Machine-learning estimates, not calculations

compound  system  theory  remark  result
w-aluminum nitride  As_{N}-Zn_{Al} associate  estimated hybrid DFT (HSE06)  shallow levels aren't counted  (1+/0) charge transition level above the VBM 1.41 eV
baddeleyite-type hafnia  K_{i}-Mn_{i} associate  ML-hybrid DFT (HSE06)  -  pair binding energy for K_{i}^{1+} + Mn_{i}^{1+} -> (K_{i}-Mn_{i})^{2+} (> 0 is attractive) -0.02 eV